crystal & space group & case & functional & remark & result \\
\hline
Al$_2$Gd$_2$K$_2$Nb$_6$O$_{25}$Pb$_3$ & F$\bar{4}$3m & - & ML-DD-r²SCANH with spin-orbit coupling & - & predicted bandgap 3.7 eV \\
In$_2$Y & Cmce & pair of Y_In and In_Y antisite defects, charge: 0 & ML-r²SCAN+rVV10 & - & E$_f$ (close antisite pair) 1.9 eV \\
Rb3VS4 & P-421c & - & ML-r2SCAN & - & E$_f$ -1.4 eV atom⁻¹ \\
Ba(ClO$_3$)$_2$·H$_2$O & C2/c & - & ML-r2SCAN & - & bulk modulus B 30 GPa \\
As$_{10}$FeSi$_{12}$V$_{11}$ (011) & Cmm2 & - & ML-r2SCAN & - & vacuum work function 4.6 eV \\
LiTmB2H4F14 & P-1 & - & ML-r2SCAN & without LO-TO splitting & ω$_{max}$(Γ) 3257 cm^-1 \\
Te$_{0.77}$Y$_{0.09}$Ti$_{0.07}$Al$_{0.07}$O$_x$ glass & - & - & an ML model of a learned potential & - & ρ 4.6 g/cm^3 \\
Ba5Ta2O10 & Ama2 & - & ML-HSE06 & - & ε$_{inf}$ 3.7 \\
Pd$_8$SZn$_2$ & Immm & - & ML-r2SCAN & - & electron-phonon resistivity at 300 K 25 μΩ·cm \\
SiCo2(PO4)2 & R-3 & - & ML-r²SCAN+U & - & m$_h$ 10 m_e \\
CaCuScTeSe2 & Cmcm & - & ML-r2SCAN & - & predicted bandgap 0.5 eV \\
Sb$_{0.51}$Ga$_{0.43}$As$_{0.06}$ glass & - & - & ML-r²SCAN+rVV10 & a learned potential made the glass & formation energy 0.0 eV atom⁻¹ \\